Machine-learning estimates, not calculations

Calculations on the Cmcm HfGe2(001)/P4/mmm MnIr(110) interface with ML-r²SCAN+rVV10 yield an ideal work of separation of 3.7 J/m2.
Calculations on the P63/mmc AuSn(10-11)/Fm-3m Pt(110) interface with ML-r²SCAN+rVV10 yield an ideal work of separation of 3.2 J/m2.
With ML-r²SCAN+rVV10, we obtain for the P63/mmc Re(0001)/Pm-3m CsHgF3(110) interface (remark: this method failed a lab check: work of separation) an ideal work of separation of 1.6 J/m2.
With ML-r²SCAN+rVV10, we obtain for P63/mmc Tl(0001) on Pm-3m ScPt(111) an ideal work of separation of 1.8 J/m2.
With ML-r²SCAN+rVV10, we obtain for an Au(001)/NbB(010) (CrB structure) stack (remark: this method has passed no lab check, and failed one on pairs that react) an ideal work of separation of 3.8 J/m2.
Calculations on the P63/mmc ZrNi3(10-10)/Pm-3m BaZrO3(100) interface with ML-r²SCAN+rVV10 (remark: this method failed a lab check: work of separation) yield an ideal work of separation of 2.2 J/m2.
Calculations on the I41/amd Mo2N(001)/I4/mmm Bi2O2Se(112) interface with ML-r²SCAN+rVV10 (remark: this method failed a lab check: work of separation) yield an ideal work of separation of 1.8 J/m2.
Calculations on P21/c Co2Al9(001) on P63/mmc Na3As(0001) with ML-r²SCAN+rVV10 (remark: this method failed a lab check: work of separation) yield an ideal work of separation of 1 J/m2.
Calculations on F-43m SiC(110) on I41/amd Mg2NF(001) with ML-r²SCAN+rVV10 yield an ideal work of separation of 2.2 J/m2.
With ML-r²SCAN+rVV10, we obtain for F-43m NbRuSb(100) on Fm-3m SrSe(100) an ideal work of separation of 1.3 J/m2.
Calculations on Fe(110) on BeO(11−20) (wurtzite structure) with ML-r²SCAN+rVV10 (remark: this method failed a lab check: a work of adhesion's change between two substrates) yield an ideal work of separation of 1.2 J/m2.
With ML-r²SCAN+rVV10, we obtain for I-42m NiSi3P4(100) on Pnna GeAsSe(001) an ideal work of separation of 0.2 J/m2.
Calculations on the Pm-3m ZrRu(100)/P63/mmc Hf(0001) interface with ML-r²SCAN+rVV10 yield an ideal work of separation of 5.4 J/m2.
Calculations on the Pm-3m ThRh3(100)/Fm-3m NaCl(100) interface with ML-r²SCAN+rVV10 (remark: this method failed a lab check: work of separation) yield an ideal work of separation of 0.8 J/m2.
With ML-r²SCAN+rVV10, we obtain for P4/mmm TaRu(101) on P6/mmm YCu5(0001) an ideal work of separation of 3.8 J/m2.
Calculations on Pm-3m YMg(100) on Pnma SrNbO3(010) with ML-r²SCAN+rVV10 yield an ideal work of separation of 2 J/m2.